Rough figures, taken from calculations and perturbed at random.

For As solute in hcp Co at 650 K, the segregation energy at the deepest site expected from approximate DFT (r2SCAN) is -0.44 eV.
The approximate hybrid DFT (HSE06) number for the metastable transition level below conduction band (+2/+1) of the fluorine–fluorine complex (F_{O}–F_{O}) in rutile TiO2 (remark: sensitive to the host's soft mode) is about 0.8 eV.
Turning to the chlorine–vacancy complex (Cl_{C}–V_{C}) in 4H-SiC (remark: Cl_C–v_C(0) has rearranged away from the named sites), the approximate hybrid DFT (HSE06) binding energy (positive if they attract) (between neutral defects) amounts to about 2.8 eV.
If approximate DFT (r2SCAN) is used for a Σ9(114) grain boundary in Mo with O in hole 3 and O for its roomy atom and O for its tight atom, the resulting segregation energy per defect is -2.1 eV.
The value we adopt for the approximate r2SCAN+rVV10 work of separation of P6/mmm SrPd5(10-10) on F-43m GaN(110) (remark: this method failed a lab check: work of separation) is about 1.41 J/m².
In approximate r2SCAN (Ansatz, on VASP's structure), the segregation energy from the bulk associated with the boron dopant replacing silicon at site 1 of atomic plane 5 (coordinated by 4 Si) at the interface between silicon and amorphous Ti0.50Si0.50, sample 23 is about -0.27 eV.
With the approximate r2SCAN+rVV10 with HSE06 band edges functional, the conduction offset (film less substrate) for a film of AlWO4(20-1) on AgAlSe2(101) works out to about -1.8 eV.
Q: What is the approximate DFT (r2SCAN) migration barrier (within the (0 0 1) plane) for migration of the P_{As}–V_{As} pair in ordered In0.5Ga0.5As (P-4m2, no. 115, ordered zinc-blende, charge state +1)? A: 2.4 eV.
The energy relative to the main interface site (in place of Al, in the interior of AlAs) that approximate DFT (r2SCAN) assigns to Sn in place of Al or Ga at the interface of AlAs on GaAs(001) (1.56×10¹⁴ per cm²) is about 0.0 eV.
In approximate DFT (r2SCAN), the binding energy (positive if they attract) (Cl_C(+3) + v_Si(-1) → Cl_C–v_Si(+2)) associated with the chlorine–vacancy complex (Cl_{C}–V_{Si}) in 4H-SiC (remark: v_Si can rearrange into a lower defect) is about 4.81 eV.
Using approximate DFT (r2SCAN), we find that the migration barrier (in all three dimensions) for interstitial potassium (K_{i}) diffusion in MgO (Fm-3m, no. 225, rock-salt, charge state +1) (remark: The lowest form's or the saddle's largest moves, in the smaller cell and then in HSE06, add up to over 0.8 Å, so HSE06's value is less sure) is 1.61 eV.
Method: approximate r2SCAN with HSE06 band edges; property: hole barrier; structure: Pt on β-Ga2O3(010) (remark: this method failed its lab check); value: about 2.8 eV.
With exchange and correlation described by approximate hybrid DFT (HSE06), the valence band offset (GaAs less Ge) for the interface of GaAs on Ge(001) is -0.6 eV.
